Calculated results with some random noise added

{"compound": "alpha-quartz SiO2", "system": "nearest-neighbour pair of Li at an interstitial site and C occupying one O site", "method": "approximate HSE06", "energy gain upon C_O(-1) + Li_i(+1) → C_O–Li_i(0) [eV]": 2.26}
{"compound": "silicon", "system": "complex of boron in place of one silicon atom and an extra, interstitial chromium atom", "method": "approximate HSE06", "fixed-charge binding energy for B_Si(-1) + Cr_i(+1) + h⁺ → B_Si–Cr_i(+1) [eV]": 1}
{"compound": "alpha-SnO", "space_group": "P4/nmm", "system": "complex of a vacancy on the Sn sublattice and a vacancy left by a missing O atom at nearest-neighbour separation", "method": "approximate HSE06", "binding energy for E_F pinned at the valence band's top [eV]": 1.56}
{"compound": "polar orthorhombic HfO2", "system": "Sr at a site normally held by Hf adjacent to the C_O substitutional defect", "method": "approximate HSE06", "remark": "C_O–Sr_Hf(+5) has rearranged away from the named sites; C_O–Sr_Hf(+5) may not be converged; the host may rearrange around C_O(+6); C_O(+6) may not be converged; the host may rearrange around Sr_Hf(+2)", "equilibrium binding energy at the host's own trapped hole's level [eV]": 0.31}
{"compound": "monoclinic ZrO2", "space_group": "P21/c", "system": "Nb_Zr-Sr_Zr complex", "method": "approximate HSE06", "remark": "the host may rearrange around Sr_Zr(0)", "charge-neutral pair binding energy [eV]": 2.69}
{"compound": "cuprite Cu2O", "system": "Cl on the O sublattice next to Na on the Cu sublattice", "method": "approximate HSE06", "remark": "Cl_O–Na_Cu(-1) has rearranged away from the named sites; the host may rearrange around Cl_O(-1)", "complex binding energy, Cl_O(-1) + Na_Cu(0) → Cl_O–Na_Cu(-1) [eV]": 0.08}
{"compound": "alpha-Al2O3", "space_group": "R-3c", "system": "complex of a Si_Al substitution and a Ti_Al substitution", "method": "approximate HSE06", "binding energy (positive if they attract) (Si_Al(+1) + Ti_Al(0) → Si_Al–Ti_Al(+1)) [eV]": 0.11}
{"compound": "wurtzite GaN", "space_group": "P63mc", "system": "nearest-neighbour pair of the F interstitial and Sn on the Ga sublattice", "method": "approximate HSE06", "remark": "F_i can rearrange into a lower defect", "charge-conserving binding energy for Sn_Ga(+1) + F_i(-1) → Sn_Ga–F_i(0) [eV]": 0.92}